Estimates for ideal, clean interfaces

cubic Bi2Ir2O7(100)/cubic NiAl(110) interface by ML-estimated r²SCAN+rVV10 → work of separation 1.7 J/m²
cubic Tl2PtCl6(111)/tetragonal Ba2HfS4(001) interface by ML-estimated r²SCAN+rVV10 → work of separation 0.42 J/m²
orthorhombic Pd2B(101)/tetragonal Ba3SiO5(110) interface by ML-estimated r²SCAN+rVV10 (remark: this method failed a lab check: work of separation) → work of separation 1.29 J/m²
I4/mmm MoSi2(001) on R-3 BaSnF6(11-20) by ML-estimated r²SCAN+rVV10 (remark: this method failed a lab check: work of separation) → work of separation 0.56 J/m²